Surrogate-model predictions (not simulated directly):

- BiGaIr2Ti2 (#6), point defect V_{Ir}: ML-r²SCAN with HSE06 band edges (remark: further charges may be stable) (0/-1) CTL above the VBM 1.0 eV
- Cu2MgSiS4 (I-42m), Cu vacancy: ML-hybrid DFT (HSE06) (remark: further charges may be stable) (0/-1) CTL above the VBM 0.2 eV
- Ag$_3$As$_7$Sn (No. 11), V$_\text{As}$: ML-r²SCAN with HSE06 band edges (remark: further charges may be stable) (0/-1) CTL above the VBM 0.3 eV
- YN (yttrium(III) nitride) (No. 225), S$_\text{N}$: ML-r²SCAN with HSE06 band edges (remark: further charges may be stable) (0/-1) CTL above the VBM 1.6 eV
- BaIn2Se4 (Fddd), In on Ba's site: ML-hybrid DFT (HSE06) (remark: further charges may be stable) (0/-1) CTL above the VBM 1.3 eV
- Sr2InSbS5 (Cmc21), In on S's site: ML-r²SCAN+rVV10 with HSE06 band edges (remark: further charges may be stable) (0/-1) CTL above the VBM 1.3 eV
- Ag$_2$BeS$_4$Sn (No. 82), N$_\text{S}$: ML-hybrid DFT (HSE06) (remark: further charges may be stable) (0/-1) CTL above the VBM 0.6 eV
- Sr$_3$WO$_6$ (tristrontium tungstate) (No. 14), H$_\text{i}$: ML-DD-RSH-CAM (remark: further charges may be stable) (0/-1) CTL above the VBM 5.5 eV
- Bi2S3 (C2/m), Sn on Bi's site: ML-r²SCAN+rVV10 with HSE06 band edges (remark: further charges may be stable) (0/-1) CTL above the VBM 0.8 eV
- Hg6Se5S (C2/m), Li on Hg's site: ML-r²SCAN with HSE06 band edges (remark: further charges may be stable) (0/-1) CTL above the VBM 0.0 eV
- BaMoO4 (I41/a), N on O's site: ML-hybrid DFT (HSE06) (remark: further charges may be stable) (0/-1) CTL above the VBM 2.6 eV
- HgS$_2$Se$_2$W$_2$ (No. 194), Hg$_\text{W}$: ML-r²SCAN with HSE06 band edges (remark: further charges may be stable) (0/-1) CTL above the VBM 0.6 eV
- PdSO$_4$ (palladous sulfate) (No. 15), F$_\text{O}$: ML-r²SCAN with HSE06 band edges (remark: further charges may be stable) (0/-1) CTL above the VBM 1.7 eV
- ZnSnAsP (I4/mmm), P vacancy: ML-hybrid DFT (HSE06) (remark: further charges may be stable) (0/-1) CTL above the VBM 0.4 eV
- CaCuFS (No. 129), H$_\text{i}$: ML-r²SCAN with HSE06 band edges (remark: further charges may be stable) (0/-1) CTL above the VBM 1.5 eV
- Ni4P6ON12 (I-43m), N on Ni's site: ML-hybrid DFT (HSE06) (remark: further charges may be stable) (0/-1) CTL above the VBM 1.8 eV
- ordered SrZn$_2$Sb$_{2.5}$P$_{1.5}$ (No. 72), V$_\text{Zn}$: ML-hybrid DFT (HSE06) (remark: further charges may be stable) (0/-1) CTL above the VBM 0.0 eV
- S$_3$SnSr (No. 62), Cr$_\text{Sn}$: ML-DD-RSH-CAM (remark: further charges may be stable) (0/-1) CTL above the VBM 0.7 eV
- antifluorite diberyllium carbide, Li$_\text{Be}$: ML-DD-RSH-CAM (remark: further charges may be stable) (0/-1) CTL above the VBM 0.0 eV
- YNbO$_4$ (yttrium orthoniobate) (No. 15), H$_\text{i}$: ML-DD-RSH-CAM (remark: further charges may be stable) (0/-1) CTL above the VBM 5.1 eV
- ScGa3N4 (Cm), C on N's site: ML-r²SCAN with HSE06 band edges (remark: further charges may be stable) (0/-1) CTL above the VBM 1.2 eV
- double perovskite barium indium niobate, N$_\text{O}$: ML-DD-RSH-CAM (remark: further charges may be stable) (0/-1) CTL above the VBM 2.6 eV
- Ba$_2$GeSe$_2$Te$_2$ (No. 11), Ga$_\text{Ge}$: ML-r²SCAN+rVV10 with HSE06 band edges (remark: further charges may be stable) (0/-1) CTL above the VBM 0.2 eV
- AgIn$_5$Te$_8$ (No. 111), V$_\text{Ag}$: ML-r²SCAN+rVV10 with HSE06 band edges (remark: further charges may be stable) (0/-1) CTL above the VBM 0.1 eV
- Ba$_3$O$_{12}$Se$_2$Zn$_3$ (No. 230), Ni$_\text{Zn}$: ML-r²SCAN with HSE06 band edges (remark: further charges may be stable) (0/-1) CTL above the VBM 3.3 eV
- KSb (No. 14), Ge$_\text{Sb}$: ML-hybrid DFT (HSE06) (remark: further charges may be stable) (0/-1) CTL above the VBM 0.8 eV
- MgTe (magnesium telluride) (No. 216), I$_\text{Te}$: ML-r²SCAN+rVV10 with HSE06 band edges (remark: further charges may be stable) (0/-1) CTL above the VBM 3.2 eV
- Ag$_3$O$_4$Ta (No. 15), O$_\text{i}$: ML-hybrid DFT (HSE06) (remark: further charges may be stable) (0/-1) CTL above the VBM 1.0 eV
- Ba$_6$CuO$_{12}$Po$_3$Se$_4$Zn$_8$ (No. 14), Au$_\text{Zn}$: ML-r²SCAN with HSE06 band edges (remark: further charges may be stable) (0/-1) CTL above the VBM 0.4 eV
- ZrO(NO$_3$)$_2$ (zirconium dinitrate oxide) (No. 4), C$_\text{N}$: ML-r²SCAN with HSE06 band edges (remark: further charges may be stable) (0/-1) CTL above the VBM 2.3 eV
- ordered Cd$_{0.2}$Zn$_{0.8}$Se$_{0.8}$S$_{0.2}$ (No. 44), Li$_\text{Cd}$: ML-r²SCAN with HSE06 band edges (remark: further charges may be stable) (0/-1) CTL above the VBM 0.1 eV
- SrMgSbF (P4/nmm), Li on Mg's site: ML-DD-RSH-CAM (remark: further charges may be stable) (0/-1) CTL above the VBM 0.0 eV